Estimates for ideal, clean interfaces

formula & functional & remark & result \\
\hline
ThIr$_{5}$ (0001) [P6/mmm]/CsH (100) [Fm$\bar{3}$m] junction & surrogate r²SCAN+rVV10 & this method failed a lab check: work of separation & ideal work of separation (W$_{sep}$) 1.9 J/m2 \\
Pnma Bi2S3(100) on R-3m Ba3As2O8(01-12) & surrogate r²SCAN+rVV10 & - & ideal work of separation (W$_{sep}$) 0.5 J/m2 \\
Ti(0001) on ZrN(001) (rock salt structure) & surrogate r²SCAN+rVV10 & this method has passed no lab check, and failed one on pairs that react & separation work 3.4 J/m2 \\
ScB$_{12}$ (100) [Fm$\bar{3}$m]/AuSn (0001) [P6$_{3}$/mmc] junction & surrogate r²SCAN+rVV10 & - & ideal work of separation (W$_{sep}$) 2.2 J/m2 \\
AlB$_{2}$ (0001) [P6/mmm]/BaAg$_{2}$ (011) [Imma] junction & surrogate r²SCAN+rVV10 & - & ideal work of separation (W$_{sep}$) 1.5 J/m2 \\
Ta$_{2}$C (10$\bar{1}$0) [P$\bar{3}$m1]/Pt$_{2}$Si$_{3}$ (0001) [P6$_{3}$/mmc] junction & surrogate r²SCAN+rVV10 & - & ideal work of separation (W$_{sep}$) 4.4 J/m2 \\
R-3c TeO3(01-12) on R-3c RhF3(01-12) & surrogate r²SCAN+rVV10 & - & ideal work of separation (W$_{sep}$) 2.7 J/m2 \\
Ir (100) [Fm$\bar{3}$m]/Ti$_{3}$Al (10$\bar{1}$0) [P6$_{3}$/mmc] junction & surrogate r²SCAN+rVV10 & - & ideal work of separation (W$_{sep}$) 6.2 J/m2 \\
AlInAs$_{2}$ (112) [P$\bar{4}$m2] [zincblende (110)]/CuInSe$_{2}$ (110) [I$\bar{4}$2d] junction & surrogate r²SCAN+rVV10 & - & ideal work of separation (W$_{sep}$) 1.3 J/m2 \\
Hf$_{5}$Te$_{4}$ (100) [I4/m]/Ge$_{4}$As$_{2}$Te$_{7}$ (0001) [R$\bar{3}$m] junction & surrogate r²SCAN+rVV10 & this method failed a lab check: work of separation & ideal work of separation (W$_{sep}$) 0.4 J/m2 \\
Pd(001) on Ni2B(112) (CuAl2 structure) & surrogate r²SCAN+rVV10 & this method has passed no lab check, and failed one on pairs that react & separation work 3.9 J/m2 \\
film of Be (0001) on Mo-terminated Mo$_{2}$B (001) & surrogate r²SCAN+rVV10 & this method has passed no lab check, and failed one on pairs that react & separation work 4.6 J/m2 \\
I4/mmm SrGa4(112) on R32 Ni3Se2(10-11) & surrogate r²SCAN+rVV10 & - & ideal work of separation (W$_{sep}$) 1.2 J/m2 \\
Nb$_{5}$Se$_{4}$ (100) [I4/m]/CsCl (110) [Pm$\bar{3}$m] junction & surrogate r²SCAN+rVV10 & this method failed a lab check: work of separation & ideal work of separation (W$_{sep}$) 0.2 J/m2 \\
Mo (110) [Im$\bar{3}$m]/MgSe (100) [Fm$\bar{3}$m] junction & surrogate r²SCAN+rVV10 & this method failed a lab check: work of separation & ideal work of separation (W$_{sep}$) 1.6 J/m2 \\
MoN (10$\bar{1}$0) [P6$_{3}$mc]/MgPd (100) [Pm$\bar{3}$m] junction & surrogate r²SCAN+rVV10 & - & ideal work of separation (W$_{sep}$) 2.6 J/m2 \\